According to ML-r2SCAN, KPd2Pb2 [I4/mmm] has an electrical resistivity at 300 K of 32 micro-ohm cm.

According to ML-r2SCAN+rVV10, the Tl2HgAsI6 (110) surface [Fm-3m] has an E_vac − EF of 5.3 eV.

At the ML-r2SCAN with hybrid band edges level, amorphous Ti0.7Si0.3O2 on InAlAs2 (remark: a learned potential made the glass; this method failed a lab check) shows an electron tunneling barrier of 0.8 eV.

At the ML-RPBE level, the Pt12AgAs3 (10-11) surface [R3c] shows a hydrogen adsorption energy calculated with the RPBE functional of -0.4 eV.

According to ML-r2SCAN, the (100) surface of ZrRhGe [Pnma] has a surface formation energy of 2.2 J/m2.

According to ML-r2SCAN+rVV10, amorphous W6As3Se41Te50 (remark: a learned potential made the glass) has an E-modulus of 18 GPa.

According to ML-r2SCAN, the (20-1) surface of NbTc2S5I [C2/m] has an ionization potential of 5.4 eV.

According to ML-r2SCAN, melt-quenched amorphous lanthanum silicon tantalum oxide (Si/(La+Si+Ta) = 0.28, Ta/(La+Si+Ta) = 0.23) (remark: a learned potential made the glass) has a formation energy of -3.4 eV/atom.